Rough figures, taken from calculations and perturbed at random.

For reference, the approximate DFT (r2SCAN) vacancy formation energy for migration of the Au$_{\mathrm{Mo}}$–V$_{\mathrm{Mo}}$ pair in molybdenum (Mo) is 3.04 eV.
For migration of the Ta$_{\mathrm{Rh}}$–V$_{\mathrm{Rh}}$ pair in rhodium metal (Rh), the approximate DFT (r2SCAN) vacancy formation energy is about 2.07 eV.
Method: approximate DFT (r2SCAN); property: vacancy formation energy; structure: migration of the Ag$_{\mathrm{Ni}}$–V$_{\mathrm{Ni}}$ pair in nickel (Ni); value: about 1.78 eV.
With the approximate DFT (r2SCAN) functional, the vacancy formation energy for Mn migration by the vacancy mechanism in Pt (Fm-3m, fcc, on Pt's site, paired with a vacancy of Pt) (remark: In r2SCAN the guest polarises the host, so that the supercell has 16 Bohr magnetons at the lowest form, and 8 at the saddle) works out to about 0.01 eV.
Applied to migration of the Ag$_{\mathrm{Ta}}$–V$_{\mathrm{Ta}}$ pair in bcc tantalum metal (Im$\bar{3}$m), approximate DFT (r2SCAN) gives the vacancy formation energy as 3.27 eV.
The approximate DFT (r2SCAN) functional places the vacancy formation energy for migration of the Mg$_{\mathrm{Ag}}$–V$_{\mathrm{Ag}}$ pair in elemental silver (Ag) at 0.58 eV.
Property: vacancy formation energy; system: migration of the Sn$_{\mathrm{Mo}}$–V$_{\mathrm{Mo}}$ pair in molybdenum (Mo); approximate DFT (r2SCAN) value: about 3.67 eV.
System: migration of the Nb$_{\mathrm{Ir}}$–V$_{\mathrm{Ir}}$ pair in iridium (Ir); functional: approximate DFT (r2SCAN); vacancy formation energy: about 2.0 eV.
Our approximate DFT (r2SCAN) estimate of the vacancy formation energy for migration of the W$_{\mathrm{Rh}}$–V$_{\mathrm{Rh}}$ pair in rhodium metal (Rh) is 1.70 eV.
In the approximate DFT (r2SCAN) description of migration of the W$_{\mathrm{Ru}}$–V$_{\mathrm{Ru}}$ pair in ruthenium metal (Ru), the vacancy formation energy is about 3.25 eV.
The table lists the approximate DFT (r2SCAN) vacancy formation energy for migration of the Pd$_{\mathrm{Au}}$–V$_{\mathrm{Au}}$ pair in gold (Au) as about 0.79 eV.
With approximate DFT (r2SCAN), the vacancy formation energy for vacancy-mediated vanadium diffusion on the Mo sublattice in molybdenum (Mo) is 3.2 eV.
With exchange and correlation described by approximate DFT (r2SCAN), the vacancy formation energy for migration of the Ti$_{\mathrm{Ir}}$–V$_{\mathrm{Ir}}$ pair in iridium (Ir) is 1.6 eV.
The approximate DFT (r2SCAN) prediction for the vacancy formation energy of migration of the Ru$_{\mathrm{Al}}$–V$_{\mathrm{Al}}$ pair in aluminum (Al) is about 0.8 eV.
